Surrogate-model predictions for possibly hypothetical materials

According to ML-r²SCAN+rVV10, melt-quenched amorphous Y$_{0.61}$Si$_{0.24}$B$_{0.15}$O$_{0.827}$N$_{0.529}$ (remark: a learned potential made the glass) has a modulus of elasticity of 109 GPa.
At the ML-r2SCAN level, SnV$_4$Te$_8$ (R3m) shows a bare plasma frequency ω$_{pl}$ of 1.1 eV.
According to ML-r2SCAN, a-SiO$_2$/(Be,Ti)O$_x$/a-HfO$_2$ (Be:Ti = 50:50 in the interlayer) (remark: a learned potential made the glass; this method failed a lab check; the HfO2 is largely crystalline) has a threshold voltage shift ΔV$_{th}$ of 0.03 V.
According to ML-r²SCAN+rVV10, a V$_{Bi}^{0}$ center in CaIn$_6$Bi$_2$ (C2/m) (bismuth chemical potential at its upper limit) has an E$_{form}$ of 0.8 eV.